Neural-network predictions for known or invented materials:

| formula | method | remark | formation energy [eV/atom] |
|---|---|---|---|
| amorphous Hf47Zn27Ti26 oxide | ML-r²SCAN+rVV10 | a learned potential made the glass | -3.2 |
| amorphous C-Si-H-N (24 at.% Si, 17 at.% H and 11 at.% N, balance C, 2.240 g/cc) | ML-r²SCAN+rVV10 | a learned potential made the glass | 0.1 |
| amorphous silicon lanthanum boron oxynitride (La/(Si+La+B) = 0.36, B/(Si+La+B) = 0.1, N/(N+O) = 0.11) | ML-r²SCAN+rVV10 | a learned potential made the glass | -3.0 |
| amorphous Zr45Sn35Zn20 oxide | ML-r²SCAN+rVV10 | a learned potential made the glass | -2.6 |
| amorphous W34B56Co10 | ML-DFT-r2SCAN | a learned potential made the glass | 0.0 |
| amorphous Zr0.6Ti0.24Mg0.16 | ML-DFT-r2SCAN | a learned potential made the glass | 0.2 |
| amorphous K0.35Sr0.25Hf0.24Y0.16O1.15 | ML-r²SCAN+rVV10 | a learned potential made the glass | -3.1 |
| amorphous C-H-Si (43 at.% H and 8 at.% Si, balance C, 2.283 g/cc) | ML-r²SCAN+rVV10 | a learned potential made the glass | 0.2 |
| amorphous La47Al28Hf25 oxide | ML-r²SCAN+rVV10 | a learned potential made the glass | -3.6 |
| amorphous Ti67Zr24Nb9 oxide | ML-r²SCAN+rVV10 | a learned potential made the glass | -3.4 |
| amorphous Si0.43Na0.43Mg0.14O1.22 | ML-r²SCAN+rVV10 | a learned potential made the glass | -2.7 |
| amorphous In59Al21Ga20 oxide | ML-r²SCAN+rVV10 | a learned potential made the glass | -2.1 |